Calculated results with some random noise added

monoclinic HfO2, La on Hf's site next to Y on Hf's site; approximate HSE06 (remark: the host may rearrange around La_Hf–Y_Hf(0)); charge-neutral pair binding energy: 0.94 eV
wurtzite GaN, Li at a site normally held by Ga adjacent to Li occupying one Ga site; approximate HSE06 (remark: the host may rearrange around Li_Ga–Li_Ga(-1)); binding energy (attraction positive) for Li_Ga(-1) + Li_Ga(0) → Li_Ga–Li_Ga(-1): 0.97 eV
alpha-Al2O3 in R-3c, complex of carbon at an aluminum site and calcium replacing an aluminum atom; approximate HSE06 (remark: C_Al–Ca_Al(-6) can rearrange into a lower defect; C_Al–Ca_Al(-6) has rearranged away from the named sites; the host may rearrange around C_Al–Ca_Al(-6); C_Al–Ca_Al(-6) may not be converged; the host may rearrange around C_Al(-3)); pair binding energy at total charge -6: 1.09 eV
wurtzite AlN, Be in place of one Al atom beside B on the Al site; approximate HSE06; binding energy for all-neutral constituents: 0.93 eV
Hf0.5Zr0.5O2 in hafnia's polar orthorhombic form, with Hf and Zr in alternate (001) planes, one Sc atom in place of a host Hf atom paired with the Y-on-Zr substitution at nearest-neighbour distance; approximate HSE06 (remark: the host may rearrange around Sc_Hf–Y_Zr(+1); the host may rearrange around Sc_Hf(+1)); association energy for Sc_Hf(+1) + Y_Zr(0) → Sc_Hf–Y_Zr(+1): 0.71 eV
β-Ga2O3, single N atom replacing O with In at a site normally held by Ga as its nearest neighbour; approximate HSE06 (remark: In_Ga–N_O(+4) can rearrange into a lower defect; In_Ga–N_O(+4) has rearranged away from the named sites; In_Ga–N_O(+4) may not be converged; the host may rearrange around In_Ga–N_O(+4)); fixed-charge binding energy (q = +4): -1.94 eV
diamond-cubic Ge in Fd-3m, Si occupying one Ge site as a nearest neighbour of one F atom in an interstitial position; approximate HSE06; neutral binding energy: 0.02 eV
InGaZnO4 in P2/m, one F atom in an interstitial position and a single Sn atom replacing Ga on neighbouring sites, an ordered alloy; approximate HSE06 (remark: F_i can rearrange into a lower defect); binding energy associated with Sn_Ga(+1) + F_i(-1) → Sn_Ga–F_i(0): 0.68 eV
monoclinic ZrO2 in P21/c, Al on Zr's site next to C on O's site; approximate HSE06 (remark: the host may rearrange around Al_Zr–C_O(+5); Al_Zr–C_O(+5) may not be converged; C_O(+6) may not be converged); binding energy (positive if they attract) (Al_Zr(-1) + C_O(+6) → Al_Zr–C_O(+5)): 3.02 eV
diamond cubic Si in Fd-3m, Al substituting for Si and a single Pt atom replacing Si on neighbouring sites; approximate HSE06; binding energy of the pair in charge state +1: 1.29 eV
hafnon, HfSiO4, V_O-H_i complex; approximate HSE06; energy gain upon v_O(-2) + H_i(-1) → v_O–H_i(-3): 0.41 eV